ML estimates for known or invented materials (not calculations):

amorphous Si52As34B14 oxide by ML-r2SCAN+rVV10 (remark: a learned potential made the glass) -> formation energy -2.42 eV/atom
BMg3O7P (Cm), magnesium diffusion via vacancies, ion charge: 2, path: the easiest by ML-r2SCAN on a learned potential's paths -> migration barrier 1.14 eV
Hg2P2O7·2H2O (P-1), La on Hg's site by ML-DFT-HSE06 (remark: further charges may be stable) -> transition level above valence band (0/-1) 3.38 eV
melt-quenched amorphous CaSiON (21.4 at.% Ca, 21.4 at.% Si, 43.5 at.% O and 13.7 at.% N) by ML-r2SCAN+rVV10 (remark: a learned potential made the glass) -> Young's modulus 90 GPa